Predictions of a model fitted to DFT for real and hypothetical materials.

## MgGeS₃O₁₂ (R3c)
ML-r2SCAN results
estimated electronic band gap: 3.6 eV

## Ti₃SiO₈ (P4̄2₁m), Si vacancy hopping, ion charge: 2, path: the easiest
ML-HSE06 on a learned potential's paths results
E_m: 2.3 eV

## ZnSbO₂Cl (P2₁/m)
ML-HSE06 results
estimated electronic band gap: 3.9 eV

## NbLi₄KO₅ (P1̄), O vacancy
ML-DD-RSH-CAM results
remark: further charges may be stable
donor level (+/0) above E_v: 4.8 eV

## Mg2ScB4Pd2 (C2/m)
ML-r2SCAN results
K_0: 135 GPa

## magnesium sulfate(0 0 1) slab (I4₁/a), from the bulk band edges
ML-HSE06 results
E_vac − E_VBM: 9.4 eV

## ZnLi₂GeTe₄ (I4̄)
ML-r2SCAN results
lattice contribution to the thermal conductivity at 300 K (directional average, single isotope per element, r2SCAN + BTE): 4 W/mK

## Cmcm ScGe(001) on R-3m BaNiF6(11-20)
ML-r2SCAN+rVV10 with HSE06 band edges results
remark: this method failed a lab check
E_c − E_F at the interface: 0.4 eV

## cubic NaBr (100)/orthorhombic CaSO₄ (001)
ML-r2SCAN+rVV10 results
remark: this method failed a lab check
work of interfacial separation: 0.3 J m⁻²

## Fr2NaSnF6 (Fm-3m)
ML-r2SCAN results
conduction-band effective mass: 4 m_0

## MgB₂Te₄(1 0 0) slab (I4̄)
ML-r2SCAN+rVV10 results
E_vac − E_VBM: 5.2 eV

## (Rb,Ta)O_x-inserted amorphous SiO₂/HfO₂ at a cation dose of 10.9×10¹⁴ cm⁻² (50% Rb, 50% Ta)
ML-r2SCAN results
remark: a learned potential made the glass; this method failed a lab check; the HfO2 is largely crystalline
change in threshold voltage: -1.18 V

## Fm-3m SrTe(100) on Cmcm Ta3N5(110)
ML-r2SCAN+rVV10 with HSE06 band edges results
valence-band edge of SrTe above that of Ta₃N₅: 1.1 eV

## Ti₂PbO₆ (C2/m), H in an interstitial position
ML-DD-RSH-CAM results
remark: further charges may be stable
donor level (+/0) above E_v: 2.8 eV

## PtMg₃Hf₂Br₁₈ (P3̄1c)
ML-r2SCAN+rVV10 results
conduction-band effective mass: 6 m_0

## hexagonal BeO (101̄0)/α-Li₂O (111)
ML-r2SCAN+rVV10 results
remark: this method failed a lab check
work of interfacial separation: 0.9 J m⁻²

## Ba₃Te₄(2 2 1) slab (Pm3̄m)
ML-r2SCAN results
surface energy: 0.3 J m⁻²

## Te₃O₈ (Pbam), neutral Te vacancy, Te-rich
ML-r2SCAN+U results
E_f: 7.1 eV

## Ce₂O₂S(1 0 1) slab (I4/mmm)
ML-r2SCAN results
workfunction: 2.8 eV

## InLaBa₃O₆ (R3̄c)
ML-HSE06 results
ε_∞: 3.9

## AgGa2 (Immm)
ML-r2SCAN, quasi-harmonic to first order results
average linear CTE at 300 K (r2SCAN): 24 ppm/°C

## interface between largely disordered Rh₃Y and Al₂O₃, with 7 interfacial O atoms per nm²
ML-r2SCAN results
remark: a learned potential made the glass; this method failed a lab check
effective metal work function: 4.9 eV

## ThAs₈O₁₈ (C2/c)
ML-r2SCAN results
hole effective mass: 4 m_0

## amorphous Si₂₄.₃Al₈.₈Y₂.₁O₆₄.₉
ML-r2SCAN results
remark: a learned potential made the glass
formation energy E_f: -3.0 eV per atom